{"compound": "amorphous Si48La42Ti10 oxide", "method": "ML-HSE06", "remark": "a learned potential made the glass", "estimated gap with tail states [eV]": 5.00}
{"compound": "ZrGeO4(112) (I41/a)/AlAsO4(10-12) (P3121) heterojunction, lattice match 2", "method": "ML-r2SCAN+rVV10 with HSE06 band edges", "valence offset (film less substrate) [eV]": 0.68}
{"compound": "In0.3125Al0.3125Ga0.375N/ZnO, strained to In0.1875Ga0.8125N (0001)", "method": "ML-HSE06 + spin-orbit coupling", "remark": "this method failed a lab check", "hole barrier from the first layer into the second [eV]": 0.01}
{"compound": "C9H11BO4", "space_group": "P-1", "system": "C and H on each other's sites, charge: 0", "method": "ML-r2SCAN", "energy to exchange two nearby atoms [eV]": 1.01}
{"compound": "Ge-Sb-As glass (23 at.% Sb and 21 at.% As, balance Ge)", "method": "ML-r2SCAN+rVV10", "remark": "a learned potential made the glass", "formation energy [eV/atom]": 0.15}
{"compound": "NiSi(111) (Pnma) on an In(101) (I4/mmm) substrate", "method": "ML-r2SCAN+rVV10", "remark": "this method failed a lab check", "work of separation [J/m²]": 2.12}
{"compound": "(1 1 -2)-oriented Ba4Si4Ru4CS surface", "space_group": "C2/m", "method": "an ML model of the study of adsorption in HSE06+D4 (starting from r2SCAN's structures)", "adsorption energy of S by HSE06+D4 [eV]": -2.44}
{"compound": "ZnBi2Te2S2", "space_group": "R-3m", "method": "ML-r2SCAN+rVV10", "shear modulus [GPa]": 18.4}
{"compound": "GaCoLu", "space_group": "Pnma", "method": "ML-r2SCAN+rVV10", "shear modulus [GPa]": 51}
{"compound": "silicon lanthanum oxide glass (La/(Si+La) = 0.38)", "method": "an ML model of a learned potential", "density [g/cm³]": 3.95}
{"compound": "W-N-P glass (21 at.% N and 9 at.% P, balance W)", "method": "ML-r2SCAN", "remark": "a learned potential made the glass", "density [g/cm³]": 15.83}
{"compound": "amorphous Hf66Nb13Si11Al10 oxide", "method": "ML-r2SCAN+rVV10", "remark": "a learned potential made the glass", "formation energy [eV/atom]": -3.46}
{"compound": "TiCuSe2", "space_group": "Pc", "system": "neutral Vac_Se, in the selenium-rich limit", "method": "ML-r2SCAN", "formation energy [eV]": 3.26}
{"compound": "β-AlxIn1−xGaO3 (x = 0.75)/β-Al0.5In0.25Ga1.25O3, strained to β-Al0.5Ga1.5O3 (010)", "method": "an ML model of a dielectric-dependent hybrid + spin-orbit coupling", "remark": "this method failed a lab check", "electron barrier from the first layer into the second [eV]": -0.30}
{"compound": "(01-13)-oriented Cu7Y4As surface", "space_group": "P-3m1", "method": "ML-r2SCAN", "surface energy [J/m²]": 1.23}
{"compound": "NiBr2(0001) (R-3m)/Bi12GeO20(100) (I23) heterojunction", "method": "ML-r2SCAN+rVV10 with HSE06 band edges", "valence offset (film less substrate) [eV]": -0.91}
{"compound": "BO2", "space_group": "R-3", "method": "ML-r2SCAN, quasi-harmonic to first order", "mean linear thermal expansion at 300 K by r2SCAN [10⁻⁶/K]": 8.9}
{"compound": "Be6BBr3F12", "space_group": "R3m", "system": "(0001) surface", "method": "ML-r2SCAN", "surface energy [J/m²]": 0.34}
{"compound": "amorphous SiO2/HfO2 gate stack with 75% Be–25% Tb oxide dipole layer", "method": "ML-r2SCAN", "remark": "a learned potential made the glass; this method failed a lab check; the HfO2 is largely crystalline", "threshold shift [V]": -0.086}
{"compound": "Bi2Au2Sr", "space_group": "I4/mmm", "method": "ML-PBEsol + spin-orbit coupling", "phonon-limited resistivity at 300 K [μΩ cm]": 50}
{"compound": "SiSrTiON glass (25.8 at.% Si, 8.6 at.% Sr, 4.7 at.% Ti, 43.2 at.% O and 17.6 at.% N)", "method": "ML-HSE06", "remark": "a learned potential made the glass", "estimated gap with tail states [eV]": 3.41}
{"compound": "NiMg2Li2H6", "space_group": "Pnma", "method": "ML-r2SCAN", "hole mass [m_e]": 1.06}
{"compound": "Co2TaYSr4B2O14", "space_group": "Cmmm", "method": "ML-r2SCAN", "shear modulus [GPa]": 110}
{"compound": "ScTaGe2", "space_group": "R-3m", "method": "ML-PBEsol", "phonon-limited resistivity at 300 K [μΩ cm]": 28.4}
{"compound": "RbCaAsSe3", "space_group": "P21/c", "system": "(100) surface", "method": "ML-r2SCAN+rVV10", "ionization energy [eV]": 4.41}
{"compound": "CuAc3GeSe7", "space_group": "P63", "method": "ML-HSE06", "estimated band gap [eV]": 2.19}
{"compound": "BaSi(PO4)2", "space_group": "C2/m", "system": "(001) surface, from the bulk band edges", "method": "ML-HSE06", "ionization energy [eV]": 4.71}
{"compound": "tantalum zirconium lanthanum oxide glass (Zr/(Ta+Zr+La) = 0.32, La/(Ta+Zr+La) = 0.27)", "method": "ML-r2SCAN+rVV10", "remark": "a learned potential made the glass", "density [g/cm³]": 6.85}
{"compound": "MgS1−xSex (x = 0.6875)/InxAl1−xAs (x = 0.625), strained to InP (001)", "method": "ML-HSE06 + spin-orbit coupling", "remark": "this method failed a lab check", "electron barrier from the first layer into the second [eV]": -0.65}
{"compound": "Sn2PdPt", "space_group": "P21/m", "method": "ML-r2SCAN", "formation energy [eV per atom]": -0.53}
{"compound": "Mn", "space_group": "P4132", "system": "Ti at infinite dilution", "method": "ML-r2SCAN", "heat of solution from its element [eV]": -0.20}
{"compound": "B-terminated aluminium diboride-type TiB2(0001) covered by Ag(111)", "method": "ML-r2SCAN+rVV10", "remark": "this method failed a lab check", "work of separation [J/m²]": 2.82}